The numbers that follow are not calculations or measurements: all are machine-learned estimates of what the specified method would give. Some random noise has been added.

The interface segregation energy that estimated DFT (r2SCAN) assigns to Te occupying one Ge site at the junction of La2O3 and Ge (001) (remark: an idealized interface; a learned potential made the glass) is -1.58 eV.
Going by estimated DFT (r2SCAN), the interfacial dopant segregation energy for Zn on a host lattice site where Na meets SiGe (110) (remark: an idealized interface) should be -0.9 eV.
Entry for Re (0001) deposited over 4.1e14 atoms/cm² of H on rock salt-type NbN (001) (remark: not checked against measurements): estimated DFT (r2SCAN) work of separation = about 1.9 J m⁻².
For a layer of Ga (010) on a substrate of CrB-type TaB (111) with 8.0e14 O atoms per square centimetre sandwiched between them (remark: not checked against measurements), we find the estimated DFT (r2SCAN) relaxed separation work (lower of the values for leaving the impurity on the film or on the substrate) to be 1.30 J m⁻².
